Estimated by a model fitted to DFT

| Compound | Space group | System | Functional | Result |
|---|---|---|---|---|
| 4H-silicon carbide | #186 | (Al_Si–As_C) defect complex | ML-predicted HSE06 | binding energy (positive if they attract) (Al_Si(-1) + As_C(+1) → Al_Si–As_C(0)) 0.53 eV |
| C | Fd-3m | Ga on C's site next to interstitial vanadium (V, which isn't a vacancy) | surrogate HSE06 | binding energy (positive if they attract) (Fermi level at the conduction band's bottom) 0.65 eV |
| diamond cubic silicon | - | (v_Si–Ni_i) defect complex | ML-predicted HSE06 | binding energy (positive if they attract) (Fermi level at the valence band's top) 1.2 eV |
| zinc-blende SiGe | - | (Sn_Si–Y_Si) defect complex, an ordered alloy | surrogate HSE06 | binding energy (positive if they attract) (Sn_Si(0) + Y_Si(0) → Sn_Si–Y_Si(0)) 0 eV |
| θ-alumina | #12 | (Si_Al–Si_Al) defect complex | ML-HSE06 | binding energy (positive if they attract) (Si_Al(-1) + Si_Al(+1) → Si_Al–Si_Al(0)) 0.94 eV |
| hafnium oxide | #29 | (F_O–P_Hf) defect complex | estimated HSE06 | binding energy (positive if they attract) (F_O(+1) + P_Hf(-1) → F_O–P_Hf(0)) 0.62 eV |
| zinc-blende aluminum arsenide | #216 | (C_As–Mo_Al) defect complex | estimated HSE06 | binding energy (positive if they attract) (C_As(-1) + Mo_Al(+1) → C_As–Mo_Al(0)) 0.65 eV |
| monoclinic zirconia | - | (As_O–Sc_Zr) defect complex | ML-estimated HSE06 | binding energy (positive if they attract) (As_O(-1) + Sc_Zr(-1) → As_O–Sc_Zr(-2)) -0.1 eV |